Machine-learning estimates, not calculations

Compound  Space group  Case  Method  Result
CuAu-type InGaAs2  -  Ge(In)–Te(As) complex, modeled as an ordered alloy  ML-estimated HSE06  binding energy E_b for E_F at the VBM (isolated defects minus complex) -0.44 eV
m-HfO2  -  Ca(Hf)–Cu(Hf) complex  ML-estimated HSE06  binding energy E_b for Ca(Hf)^2- + Cu(Hf)^0 ⇌ (Ca(Hf)-Cu(Hf))^2- (isolated defects minus complex) 1.09 eV
wurtzite GaN  P6_3mc  Ag(Ga)–Sn(Ga) complex  estimated HSE06  binding energy E_b for Ag(Ga)^1- + Sn(Ga)^1+ ⇌ (Ag(Ga)-Sn(Ga))^0 (isolated defects minus complex) 0.54 eV
rutile TiO2  P42/mnm  Mg on Ti's site next to Nb on Ti's site  ML-HSE06  binding energy E_b for E_F at midgap (isolated defects minus complex) 0.12 eV
C  Fd-3m  Ni interstitial paired with a vanadium interstitial  surrogate HSE06  binding energy E_b for E_F at the CBM (isolated defects minus complex) 2.19 eV
BN  F-43m  Nb on B's site next to a vacancy of N  ML-HSE06  binding energy E_b for Nb(B)^0 + V(N)^1+ ⇌ (Nb(B)-V(N))^1+ (isolated defects minus complex) 3.85 eV
cubic GaAs  -  K(i)–N(i) complex  estimated HSE06  binding energy E_b for K(i)^1+ + N(i)^1- ⇌ (K(i)-N(i))^0 (isolated defects minus complex) 0.79 eV
wurtzite BeO  -  S(O)–V(Be) complex  estimated HSE06  binding energy E_b for S(O)^0 + V(Be)^0 ⇌ (S(O)-V(Be))^0 (isolated defects minus complex) 4.49 eV
zincblende InP  -  As(P)–C(P) complex  estimated HSE06  binding energy E_b for neutral pair from neutral constituents (isolated defects minus complex) 0.07 eV
rutile O2Sn  -  pair made of a S-on-O substitution and a Re-on-Sn substitution  surrogate HSE06  binding energy E_b for Re(Sn)^3+ + S(O)^0 ⇌ (Re(Sn)-S(O))^3+ (isolated defects minus complex) 0.11 eV
theta-Al2O3  -  Be(i)–Na(i) complex  ML-estimated HSE06  binding energy E_b for E_F at midgap (isolated defects minus complex) -0.87 eV
3C-SiC  F-43m  Ge on Si's site next to interstitial Mn  ML-HSE06  binding energy E_b for neutral pair from neutral constituents (isolated defects minus complex) -0.06 eV
monoclinic Ga2O3  -  Ti(Ga)–Y(Ga) complex  ML-predicted HSE06  binding energy E_b for E_F at midgap (isolated defects minus complex) 0.14 eV
InGaZnO4  P2/m  Ba(In)–Y(Ga) complex, modeled as an ordered alloy  ML-predicted HSE06  binding energy E_b for neutral pair from neutral constituents (isolated defects minus complex) 0.08 eV
bixbyite In2O3  Ia-3  Si on In's site next to interstitial N  estimated HSE06  binding energy E_b for Si(In)^1+ + N(i)^1+ ⇌ (Si(In)-N(i))^2+ (isolated defects minus complex) 0.85 eV
HfZrO4  Pc  Li(Hf)–Ti(Hf) complex, modeled as an ordered alloy  ML-predicted HSE06  binding energy E_b for Li(Hf)^1- + Ti(Hf)^0 ⇌ (Li(Hf)-Ti(Hf))^1- (isolated defects minus complex) 0.42 eV
zincblende AlAs  F-43m  C(As)–Na(Al) complex  ML-estimated HSE06  binding energy E_b for E_F at the CBM (isolated defects minus complex) -0.66 eV
c-BAs  -  Be(B)–N(As) complex  ML-predicted HSE06  binding energy E_b for neutral pair from neutral constituents (isolated defects minus complex) 0.97 eV
cuprite Cu2O  -  Mn(Cu)–V(O) complex  ML-HSE06  binding energy E_b for Mn(Cu)^1+ + V(O)^0 ⇌ (Mn(Cu)-V(O))^1+ (isolated defects minus complex) 0.14 eV
alpha-quartz SiO2  -  B(Si)–N(i) complex  ML-predicted HSE06  binding energy E_b for E_F at the VBM (isolated defects minus complex) 2.4 eV
α-Ge  -  Cl(i)–N(i) complex  estimated HSE06  binding energy E_b for Cl(i)^1+ + N(i)^1+ ⇌ (Cl(i)-N(i))^2+ (isolated defects minus complex) 0.87 eV
wurtzite ZnO  -  Ga(Zn)–C(i) complex  ML-predicted HSE06  binding energy E_b for Ga(Zn)^1+ + C(i)^0 ⇌ (Ga(Zn)-C(i))^1+ (isolated defects minus complex) 0.06 eV
Si-I  -  C interstitial paired with a vanadium interstitial  ML-estimated HSE06  binding energy E_b for C(i)^0 + vanadium(i)^0 ⇌ (C(i)-vanadium(i))^0 (isolated defects minus complex) 2.29 eV
zinc-blende ZnSe  F-43m  La on Zn's site next to a vacancy of Zn  estimated HSE06  binding energy E_b for La(Zn)^1+ + V(Zn)^0 ⇌ (La(Zn)-V(Zn))^1+ (isolated defects minus complex) 0.57 eV
w-AlN  -  Ag(Al)–Si(Al) complex  ML-HSE06  binding energy E_b for neutral pair from neutral constituents (isolated defects minus complex) 5.21 eV
2H-WS2  -  Mo(W)–Re(W) complex  ML-estimated HSE06  binding energy E_b for Mo(W)^0 + Re(W)^0 ⇌ (Mo(W)-Re(W))^0 (isolated defects minus complex) -0.12 eV
B1 MgO  -  Sc(Mg)–Se(O) complex  ML-estimated HSE06  binding energy E_b for E_F at midgap (isolated defects minus complex) 0.06 eV
ZrSiO4  I41/amd  Ti on Zr's site next to interstitial N  ML-predicted HSE06  binding energy E_b for neutral pair from neutral constituents (isolated defects minus complex) 0.55 eV
monoclinic ZrO2  -  F(i)–Li(i) complex  estimated HSE06  binding energy E_b for F(i)^1- + Li(i)^1+ ⇌ (F(i)-Li(i))^0 (isolated defects minus complex) 0.65 eV
zircon-type HfSiO4  -  B(Hf)–P(Si) complex  ML-estimated HSE06  binding energy E_b for B(Hf)^3- + P(Si)^1- ⇌ (B(Hf)-P(Si))^4- (isolated defects minus complex) 0.72 eV